ML estimates for possibly hypothetical materials.

With ML-HSE06 hybrid DFT, we obtain for AlIn2Li3Te6 [I-42d, no. 122] an estimated band gap of 2.48 eV. Calculations on SnSr3O4 [Cm, no. 8] with ML-HSE06 hybrid DFT yield an estimated band gap of 2.71 eV. With ML-HSE06 hybrid DFT, we obtain for CdTlCs2Cl6 [C2/m, no. 12] an estimated band gap of 0.54 eV. Calculations on Na3SrTlSeBr10 [P1] with ML-HSE06 hybrid DFT yield an estimated band gap of 2.69 eV. Calculations on HgMn2Mg2BrCl12 [P2/m, no. 10] with ML-HSE06 hybrid DFT yield an estimated band gap of 0.15 eV. Calculations on LiTlGe2Se4 [P21/c] with ML-HSE06 hybrid DFT yield an estimated band gap of 1.87 eV. With ML-HSE06 hybrid DFT, we obtain for Pd2HgTlBa [I-4m2, no. 119] an estimated band gap of 0.00 eV. With ML-HSE06 hybrid DFT, we obtain for Tc4Cr4Zr4Si23 [P1, no. 1] an estimated band gap of 0.16 eV. With ML-HSE06 hybrid DFT, we obtain for Ir2MgSe4 [Fd-3m, no. 227] an estimated band gap of 1.82 eV. Calculations on MoNdO4Cl [Pbam, no. 55] with ML-HSE06 hybrid DFT (remark: 4f levels left out) yield an estimated band gap of 4.01 eV. Calculations on NaLiAl3SbTe4 [Amm2] with ML-HSE06 hybrid DFT yield an estimated band gap of 1.81 eV. With ML-DD-r2SCANH with spin-orbit coupling, we obtain for RbSbS2 [C2/c, no. 15] an estimated band gap of 2.94 eV. Calculations on Rb4I3Br [Cmmm] with ML-HSE06 hybrid DFT yield an estimated band gap of 4.88 eV. With ML-HSE06 hybrid DFT, we obtain for Tl5AlCl8 [F-43m] an estimated band gap of 4.39 eV. Calculations on ZrAgRbTe3 [P21/m, no. 11] with ML-HSE06 hybrid DFT yield an estimated band gap of 0.66 eV. With ML-DD-r2SCANH with spin-orbit coupling, we obtain for BiLu2SeClO7 [C2/m, no. 12] an estimated band gap of 4.22 eV. Calculations on Ba31SnS16P16 [C2, no. 5] with ML-HSE06 hybrid DFT yield an estimated band gap of 1.54 eV. With ML-HSE06 hybrid DFT, we obtain for C14H16I10O8S2 [P-1, no. 2] an estimated band gap of 2.43 eV. With ML-HSE06 hybrid DFT, we obtain for Mg2CaNAs [P3m1, no. 156] an estimated band gap of 2.10 eV. Calculations on Gd2MgNi2Si2O10 [P21/c] with ML-HSE06 hybrid DFT yield an estimated band gap of 5.11 eV. Calculations on Si12H24HgI2O6 [C2/m, no. 12] with ML-HSE06 hybrid DFT yield an estimated band gap of 3.78 eV. Calculations on SnCaNaK [F-43m, no. 216] with ML-HSE06 hybrid DFT yield an estimated band gap of 0.95 eV. With ML-HSE06 hybrid DFT, we obtain for Be7Si11C4N14 [Pmc21, no. 26] an estimated band gap of 4.33 eV. Calculations on Cd3Hg2Se5 [C2, no. 5] with ML-G₀W₀@HSE06 with spin-orbit coupling yield an estimated band gap of 1.03 eV. Calculations on Ga3BC3 [P63/mmc, no. 194] with ML-HSE06 hybrid DFT yield an estimated band gap of 2.07 eV. With ML-HSE06 hybrid DFT, we obtain for Bi2Ca3Sb4O12 [C2/m, no. 12] an estimated band gap of 2.68 eV. With ML-HSE06 hybrid DFT, we obtain for SiC4H8Br4 [P-421c, no. 114] an estimated band gap of 5.43 eV. Calculations on Sn15MnMg16O48 [P-1, no. 2] with ML-HSE06 hybrid DFT yield an estimated band gap of 3.88 eV. Calculations on Rh3CrNa4S8 [R-3m, no. 166] with ML-HSE06 hybrid DFT yield an estimated band gap of 2.06 eV. With ML-HSE06 hybrid DFT, we obtain for UY2Rb2Te3S3 [Pmmm, no. 47] an estimated band gap of 1.98 eV. Calculations on Al9O16P [C2/c, no. 15] with ML-HSE06 hybrid DFT yield an estimated band gap of 6.72 eV. With ML-HSE06 hybrid DFT, we obtain for Sc2Zn4O [I4/mmm, no. 139] an estimated band gap of 0.00 eV.